# Estimates from a network trained on simulations for materials that may not exist

With ML-r2SCAN meta-GGA, we obtain for amorphous Ga52Si34Y14 oxide (remark: a learned potential made the glass) a predicted E<sub>g</sub> including tail states of 3.8 eV.
Calculations on Ge<sub>45</sub>Se<sub>32</sub>Te<sub>18</sub>As<sub>5</sub> glass with ML-HSE06 hybrid DFT (remark: a learned potential made the glass) yield a predicted band gap excluding tail states of 1.6 eV.
With ML-HSE06 hybrid DFT, we obtain for Si<sub>0.85</sub>Al<sub>0.15</sub>O<sub>1.42</sub>N<sub>0.33</sub> glass (remark: a learned potential made the glass) a predicted E<sub>g</sub> including tail states of 5.1 eV.
With ML-r2SCAN+D3, we obtain for Se<sub>44</sub>As<sub>34</sub>Te<sub>22</sub> glass (remark: a learned potential made the glass) a predicted band gap excluding tail states of 1.4 eV.
Calculations on amorphous Si41Ta40La19 oxide with ML-r2SCAN meta-GGA (remark: a learned potential made the glass) yield a predicted E<sub>g</sub> including tail states of 4.0 eV.
With ML-r2SCAN+D3, we obtain for Te<sub>60</sub>S<sub>28</sub>Ga<sub>6</sub>Si<sub>6</sub> glass (remark: a learned potential made the glass) a predicted band gap excluding tail states of 1.1 eV.
With ML-r2SCAN+D3, we obtain for Se<sub>58</sub>Ge<sub>31</sub>Si<sub>11</sub> glass (remark: a learned potential made the glass) a predicted band gap excluding tail states of 1.8 eV.
Calculations on Mg<sub>0.55</sub>Ge<sub>0.45</sub>O<sub>0.79</sub>N<sub>0.44</sub> glass with ML-r2SCAN meta-GGA (remark: a learned potential made the glass) yield a predicted E<sub>g</sub> including tail states of 2.7 eV.
Calculations on amorphous Ge17Si4Te71Se8 with ML-HSE06 hybrid DFT (remark: a learned potential made the glass) yield a predicted band gap excluding tail states of 1.4 eV.
Calculations on silicon titanium oxide glass (Ti/(Si+Ti) = 0.04) with ML-r2SCAN meta-GGA (remark: a learned potential made the glass) yield a predicted E<sub>g</sub> including tail states of 4.4 eV.
Calculations on amorphous Si97Mg3 oxynitride with 18% N with ML-r2SCAN meta-GGA (remark: a learned potential made the glass) yield a predicted E<sub>g</sub> including tail states of 4.0 eV.
With ML-HSE06 hybrid DFT, we obtain for Si<sub>86</sub>As<sub>14</sub> glass (remark: a learned potential made the glass) a predicted band gap excluding tail states of 2.0 eV.